{"compound": "monolayer Sb2Te3 on Co(10-10)", "method": "ML-r²SCAN+rVV10", "unrelaxed W_sep [J/m²]": 2.3}
{"compound": "monolayer antimonene on Ru(11-20)", "method": "ML-r²SCAN+rVV10", "unrelaxed W_sep [J/m²]": 4.7}
{"compound": "WSSe monolayer (Se side down) supported on Rh(110)", "method": "ML-r²SCAN+rVV10", "unrelaxed W_sep [J/m²]": 1.4}
{"compound": "MoTe2 monolayer supported on AuIn2(111)", "method": "ML-r²SCAN+rVV10", "unrelaxed W_sep [J/m²]": 0.5}
{"compound": "monolayer PdSe2 on Mg(0001)", "method": "ML-r²SCAN+rVV10", "unrelaxed W_sep [J/m²]": 3.4}
{"compound": "monolayer Sb2Te3 on NbC(100)", "method": "ML-r²SCAN+rVV10", "unrelaxed W_sep [J/m²]": 0.7}
{"compound": "PtS2 monolayer supported on Nb(110)", "method": "ML-r²SCAN+rVV10", "unrelaxed W_sep [J/m²]": 5.1}
{"compound": "monolayer WSe2 on Zr(0001)", "method": "ML-r²SCAN+rVV10", "unrelaxed W_sep [J/m²]": 1.8}
{"compound": "ZrSe2 monolayer supported on Cu3Au(111)", "method": "ML-r²SCAN+rVV10", "unrelaxed W_sep [J/m²]": 0.9}
{"compound": "WSSe monolayer (Se side down) supported on Au(110)", "method": "ML-r²SCAN+rVV10", "unrelaxed W_sep [J/m²]": 0.7}
{"compound": "ZrS3 monolayer supported on Ag(100)", "method": "ML-r²SCAN+rVV10", "unrelaxed W_sep [J/m²]": 0.8}
{"compound": "phosphorene monolayer supported on In(101)", "method": "ML-r²SCAN+rVV10", "unrelaxed W_sep [J/m²]": 0.5}
{"compound": "Sb2Te3 monolayer supported on Co(0001)", "method": "ML-r²SCAN+rVV10", "unrelaxed W_sep [J/m²]": 1.5}
{"compound": "GaTe monolayer supported on MoSi2(110)", "method": "ML-r²SCAN+rVV10", "unrelaxed W_sep [J/m²]": 0.8}
{"compound": "monolayer SnSe on Nb2CS2", "method": "ML-r²SCAN+rVV10", "unrelaxed W_sep [J/m²]": 0.4}
{"compound": "h-BN monolayer supported on ZrSiS", "method": "ML-r²SCAN+rVV10", "unrelaxed W_sep [J/m²]": 0.3}
{"compound": "MoSe2 monolayer supported on NbN(100)", "method": "ML-r²SCAN+rVV10", "unrelaxed W_sep [J/m²]": 1.1}
{"compound": "MoSe2 monolayer supported on Cd(0001)", "method": "ML-r²SCAN+rVV10", "unrelaxed W_sep [J/m²]": 0.5}
{"compound": "WSe2 monolayer supported on TaS2", "method": "ML-r²SCAN+rVV10", "unrelaxed W_sep [J/m²]": 0.4}
{"compound": "HfSe2 monolayer supported on HfSiS", "method": "ML-r²SCAN+rVV10", "unrelaxed W_sep [J/m²]": 0.3}
{"compound": "monolayer antimonene on NiSi2(110)", "method": "ML-r²SCAN+rVV10", "unrelaxed W_sep [J/m²]": 0.6}
{"compound": "h-BN monolayer supported on TiN(110)", "method": "ML-r²SCAN+rVV10", "unrelaxed W_sep [J/m²]": 0.7}
{"compound": "SnS monolayer supported on Al(100)", "method": "ML-r²SCAN+rVV10", "unrelaxed W_sep [J/m²]": 0.5}
{"compound": "PbI2 monolayer supported on HfSiS", "method": "ML-r²SCAN+rVV10", "unrelaxed W_sep [J/m²]": 0.2}